Surrogate-model predictions

ML-HSE06 gives the F interstitial adjacent to the Cr interstitial in low quartz (SiO2) (remark: shallow levels aren't counted) a transition level above valence band (0/-1) of 5.94 eV.

ML-predicted HSE06 predicts that a single Cu interstitial in the first coordination shell of the Sn_Ti substitutional defect in rutile TiO2 (P42/mnm) (remark: shallow levels aren't counted) has a transition level above valence band (+1/0) of 3.18 eV.

ML-predicted HSE06 predicts that Be on Mo's site next to O on S's site in bulk 2H-MoS2 has an energy lowering upon pairing, Be_Mo(-3) + O_S(0) → Be_Mo–O_S(-3) of 0.21 eV.

surrogate HSE06 gives interstitial Fe beside the O vacancy in monoclinic ZrO2 (remark: shallow levels aren't counted) a transition level above valence band (+2/+1) of 3.58 eV.

estimated HSE06 predicts that the La_Hf-V_Hf pair in monoclinic HfO2 has a binding energy for La_Hf(-1) + v_Hf(-2) → La_Hf–v_Hf(-3) of 0.77 eV.

surrogate HSE06 predicts that the N_As-Cl_i pair in zinc-blende GaAs (F-43m) (remark: shallow levels aren't counted) has a (0/-1) level measured from the valence band maximum of 0.79 eV.

estimated HSE06 gives interstitial Fe beside F substituting for C in C (Fd-3m) a binding energy (positive if they attract) (F_C(-1) + Fe_i(0) → F_C–Fe_i(-1)) of 5.86 eV.

surrogate HSE06 gives a nearest-neighbor pair of Ta substituting for Al and La on the Al site in wurtzite AlN a binding energy of the neutral pair of 0.41 eV.